ML estimates for known or invented materials (not simulated directly).

BiOF3 (P41) was studied in ML-r2SCAN+U, where its valence-band hole effective mass equals 11.3 m0.
C22H40N4 (P-1) was studied in ML-r2SCAN+rVV10, where its valence-band hole effective mass equals 7.4 m0.
RbBa2SrCa2ReO9 (R3m) was studied in ML-r2SCAN meta-GGA, where its valence-band hole effective mass equals 3.6 m0.
Within ML-r2SCAN meta-GGA, Li2Hg2TeO6 (C2/m) is found to have a valence-band hole effective mass of 1.93 m0.
Within ML-r2SCAN meta-GGA, Mg2B2CO7 (Cc) is found to have a valence-band hole effective mass of 7.6 m0.
Within ML-r2SCAN+rVV10, K2CeCu2S4 (R-3) is found to have a valence-band hole effective mass of 2.03 m0.
Within ML-r2SCAN+rVV10, Cs9Ba3Nb3Ga2S18 (P21/m) is found to have a valence-band hole effective mass of 7.9 m0.
Within ML-r2SCAN+rVV10, Rb10Ho2TaCu2O12 (Pm) is found to have a valence-band hole effective mass of 9.2 m0.
RbMnScSe3 (Cmcm) was studied in ML-r2SCAN+rVV10, where its valence-band hole effective mass equals 2.23 m0.
MgNbVHgO7 (C2) was studied in ML-r2SCAN meta-GGA, where its valence-band hole effective mass equals 2.90 m0.
Within ML-r2SCAN meta-GGA, AlV8B7O32 (Pnc2) is found to have a valence-band hole effective mass of 8.5 m0.
Within ML-r2SCAN+rVV10, Tl4GeSnSe6 (P1) is found to have a valence-band hole effective mass of 0.85 m0.
Mn3OF5 (Pmn21) was studied in ML-r2SCAN meta-GGA, where its valence-band hole effective mass equals 5.1 m0.
Ca3MoO6 (R-3) was studied in an ML model of a calculation of effective masses (r2SCAN on HSE06's structure, without spin-orbit coupling), where its mean hole effective mass mh* equals 6.0 m0.
Within ML-r2SCAN+U, MgBiCrO4 (Imma) is found to have a valence-band hole effective mass of 2.08 m0.
Within ML-r2SCAN+rVV10, Rb4Ce3ScS8 (R-3m) is found to have a valence-band hole effective mass of 48 m0.
Within ML-r2SCAN+rVV10, LaSc7Be4Te14Se2 (R-3m) is found to have a valence-band hole effective mass of 0.43 m0.
Cu3Ru2F12·12H2O (P-1) was studied in ML-r2SCAN+U, where its valence-band hole effective mass equals 20.8 m0.
Au3AsS3 (R3c) was studied in ML-r2SCAN meta-GGA, where its valence-band hole effective mass equals 0.85 m0.
Fr2Mg3S4 (P-421m) was studied in ML-r2SCAN+rVV10, where its valence-band hole effective mass equals 2.32 m0.
Within ML-r2SCAN+rVV10, C10H17RuO5S (P-1) is found to have a valence-band hole effective mass of 23.0 m0.
Within ML-r2SCAN+rVV10, MoAuAsS (R3m) is found to have a valence-band hole effective mass of 0.68 m0.
Within ML-r2SCAN meta-GGA, K2Pt(NO2)4F2 (P21/c) is found to have a valence-band hole effective mass of 5.5 m0.
Within ML-r2SCAN meta-GGA, CaTl6Si3Bi2O13 (C2) is found to have a valence-band hole effective mass of 2.00 m0.